Estimates for ideal, clean interfaces

estimated r²SCAN+rVV10 run on P4/mmm CoPt(001) on Pnma LaFeO3(100) (remark: this method failed a lab check: work of separation) finished: work of separation (WoS) = 1.97 J/m2
estimated r²SCAN+rVV10 run on Pa-3 RuS2(100) on R-3m B6O(10-11) finished: work of separation (WoS) = 1.95 J/m2
estimated r²SCAN+rVV10 run on cubic Fe4N(100) grown on H-phase Ti2AlN(0001) finished: work of separation (WoS) = 5.04 J/m2
estimated r²SCAN+rVV10 run on orthorhombic ZrSi(010) grown on cubic ScSb(100) finished: work of separation (WoS) = 1.27 J/m2
estimated r²SCAN+rVV10 run on tetragonal TaRu(101) grown on orthorhombic V2C(010) finished: work of separation (WoS) = 4.68 J/m2
estimated r²SCAN+rVV10 run on Be(0001)/trigonal boria-type B2O3(01−11) interface (remark: this method failed a lab check: a work of adhesion's change between two substrates) finished: interfacial cleavage energy = 0.19 J/m2
estimated r²SCAN+rVV10 run on cubic ZnS(111)A grown on rhombohedral RbPrSe2(0001) finished: work of separation (WoS) = 0.23 J/m2
estimated r²SCAN+rVV10 run on hexagonal NiSb(10-11) grown on hexagonal Ru(10-10) finished: work of separation (WoS) = 3.32 J/m2
estimated r²SCAN+rVV10 run on L21 Co2MnSn(111) grown on t-ZrO2(001) (remark: this method failed a lab check: work of separation) finished: work of separation (WoS) = 2.01 J/m2
estimated r²SCAN+rVV10 run on cubic SiGe(110) grown on matlockite-type NdOCl(001) finished: work of separation (WoS) = 0.35 J/m2
estimated r²SCAN+rVV10 run on Pt(001)/C40-type NbSi2(11−21) interface (remark: this method has passed no lab check, and failed one on pairs that react) finished: interfacial cleavage energy = 4.8 J/m2
estimated r²SCAN+rVV10 run on bct In(001) grown on cubic GaSb(100) (remark: this method failed a lab check: work of separation) finished: work of separation (WoS) = 1 J/m2
estimated r²SCAN+rVV10 run on tetragonal FePd(001) grown on ferroelectric orthorhombic HfO2(100) (remark: this method failed a lab check: work of separation) finished: work of separation (WoS) = 2.07 J/m2
estimated r²SCAN+rVV10 run on Pm-3m CoAl(111) on P63/mmc ScTe(10-10) finished: work of separation (WoS) = 2.31 J/m2
estimated r²SCAN+rVV10 run on I4/mcm Ir3Si(001) on Pnma CaTiO3(001) (remark: this method failed a lab check: work of separation) finished: work of separation (WoS) = 1.51 J/m2
estimated r²SCAN+rVV10 run on hexagonal La(0001) grown on cubic Mg2Sn(111) (remark: this method failed a lab check: work of separation) finished: work of separation (WoS) = 1.61 J/m2